| compound | space group | functional | effective hole mass [m_0] |
|---|---|---|---|
| K4PdSi2S8 | P-1 | ML-r2SCAN+rVV10 | 4.2 |
| Rb3LaSc2S6 | C2/m | ML-r2SCAN+rVV10 | 0.99 |
| TlPbInF6 | P312 | ML-r2SCAN meta-GGA | 2.32 |
| C18H20Br6V2O2Pt | P-1 | ML-r2SCAN+rVV10 | 14.3 |
| C12H38Ga4N2O6 | P-1 | ML-r2SCAN+rVV10 | 14.0 |
| K3BaCu7S6 | C2/m | ML-r2SCAN meta-GGA | 0.76 |
| Cs3Cd2PbBr9 | P-3m1 | ML-r2SCAN+rVV10 | 0.67 |
| Ag2ZrSi3O9 | P63/m | ML-r2SCAN meta-GGA | 5.8 |
| Sc5CuTe4S4 | F-43m | ML-r2SCAN+rVV10 | 0.67 |
| Li2Sc2TiC3O12 | R-3 | ML-r2SCAN meta-GGA | 4.8 |
| Mn6ZnH5AuF15 | P42/mnm | ML-r2SCAN+U | 12.2 |
| MgCdSe2 | Pna21 | ML-r2SCAN meta-GGA | 1.31 |
| K2Si(OH)6 | R-3 | ML-r2SCAN+rVV10 | 8.9 |
| Ge9H17B10NO | P-1 | ML-r2SCAN+rVV10 | 2.88 |
| MgHg2MnS4 | I-42m | ML-r2SCAN meta-GGA | 1.47 |
| Pb3IrO6 | P2_1/c | ML-r2SCAN meta-GGA | 1.87 |